Surrogate-model predictions

[ML-r²SCAN] hexagonal GaSnO2 (P63/mmc): r2SCAN plasma frequency = 6.36 eV
[ML-r²SCAN] trigonal Nb3Zn5In3Pd7Pt2 (P3m1): Drude plasma energy ħΩ_p = 3.14 eV
[ML-r²SCAN] monoclinic TiTa5C3 (C2/m): Drude plasma energy ħΩ_p = 3.69 eV
[ML-r²SCAN] tetragonal Hf5GeSb2 (I4/mcm): Drude plasma energy ħΩ_p = 2.87 eV
[ML-r²SCAN] orthorhombic RhPdSi (Pnma): Drude plasma energy ħΩ_p = 3.74 eV
[ML-r²SCAN] cubic Mn24Fe5 (I-43m): Drude plasma energy ħΩ_p = 1.23 eV
[ML-r²SCAN] rhombohedral MgSc4B12Rh (R3): Drude plasma energy ħΩ_p = 2.65 eV
[ML-r²SCAN] ZnCr4Co3Ag3Ir (Pmmm): Drude plasma energy ħΩ_p = 2.91 eV